# Approximate values from a learned model for possibly hypothetical materials (not simulated directly)

Compound, Method, Remark, Result
Si0.75Ge0.25/Si0.65625Ge0.34375 on Ge(001), ML-HSE06+SOC, this method failed a lab check, valence-band offset (first layer minus the second layer) -0.05 eV
ZnS0.375Se0.25Te0.375/AlAs0.5Sb0.5 on GaAs(001), ML-HSE06+SOC, this method failed a lab check, conduction-band offset (second layer minus the first layer) -0.13 eV